crystal	symmetry	system	functional	defect formation energy [eV]
cubic Mo2ZrO8	P2_13	neutral Mo vacancy, Mo-rich	ML-DFT-r2SCAN	11.85
Hf2InNaS6	Pmn2_1	neutral S vacancy, S-rich	ML-DFT-r2SCAN	2.60